Approximate values from a learned model:

Formula  Space group  Case  Theory  Remark  Result
Cmc21 Rb2Se3(010) on Pm-3m SrTiO3(100), fit 2  -  -  ML-r²SCAN+rVV10  this method failed a lab check  work of separation 0.72 J/m²
Ni7(NO4)6  C2/m  -  ML-DFT-HSE06  -  estimated band gap 0.15 eV
junction between Al0.0625Ga0.9375As0.4375Sb0.5625 and InAs grown on InAs(001)  -  -  ML-HSE06 + SOC  this method failed a lab check  hole barrier from the first layer into the second 0.45 eV
ScMg2In3  P-1  -  ML-DFT-r2SCAN  -  estimated band gap 0.00 eV
amorphous SiO2 with a crystalline Pt overlayer  -  -  ML-DFT-r2SCAN  a learned potential made the glass; this method failed a lab check  effective work function 5.38 eV
KAg2VO4  I4/mcm  -  ML-DFT-r2SCAN  -  electronic permittivity by r2SCAN 4.30
C6H3KN8O9  P-1  -  ML-r²SCAN+rVV10  -  energy of formation -0.18 eV per atom
La6Ni2Ru3Pt3  Imm2  -  ML-DFT-r2SCAN  -  plasma frequency 2.30 eV
glassy Al22.1Ga13W3.1O61.8  -  -  ML-r²SCAN+rVV10  a learned potential made the glass  density 4.34 g/cm³
K3Sr6Al3As8 (01-12)  P3  from the bulk band edges  ML-r²SCAN+rVV10  -  ionization potential 3.18 eV
glassy SiC0.333 (mass density 2.408 g cm⁻³)  -  -  ML-r²SCAN+rVV10  a learned potential made the glass  formation energy 0.28 eV/atom
BeLaNb2O3N3  R3  -  ML-DFT-HSE06  -  estimated band gap 3.03 eV